# Learned estimates of DFT results for possibly hypothetical materials (not calculations)

Formula; Method; Remark; E-modulus [GPa]
non-crystalline silicon boron aluminum oxynitride (B/(Si+B+Al) = 0.29, Al/(Si+B+Al) = 0.06, N/(N+O) = 0.5); ML-r2SCAN+rVV10; a learned potential made the glass; 135
amorphous Sn51Zn28Si12Al9 oxide; ML-r2SCAN+rVV10; a learned potential made the glass; 114
non-crystalline Ta0.52Hf0.3Ba0.18O2.08; ML-r2SCAN+rVV10; a learned potential made the glass; 88
non-crystalline Sr0.51K0.49O0.76; ML-r2SCAN+rVV10; a learned potential made the glass; 34
non-crystalline In0.53Zn0.25Sn0.22Ox; ML-r2SCAN+rVV10; a learned potential made the glass; 110
non-crystalline La0.19Ta0.12N0.69; ML-r2SCAN meta-GGA; "a learned potential made the glass; the modulus is about 15% above a fully relaxed glass's"; 84
non-crystalline Si0.43Ca0.37Mg0.2O1.43; ML-r2SCAN+rVV10; a learned potential made the glass; 81
non-crystalline Ta0.37Hf0.12Se0.51; ML-r2SCAN+rVV10; a learned potential made the glass; 74
non-crystalline silicon calcium oxynitride (Ca/(Si+Ca) = 0.3, N/(N+O) = 0.59); ML-r2SCAN+rVV10; a learned potential made the glass; 131
non-crystalline Al0.18B0.42N0.17H0.23 (ρ = 2.419 g/cm³); ML-r2SCAN+rVV10; a learned potential made the glass; 253
non-crystalline Ge0.23Si0.07B0.08Se0.62; ML-r2SCAN+rVV10; a learned potential made the glass; 18
a-Mn0.6Fe0.19B0.21; ML-r2SCAN meta-GGA; "a learned potential made the glass; the modulus is about 15% above a fully relaxed glass's"; 145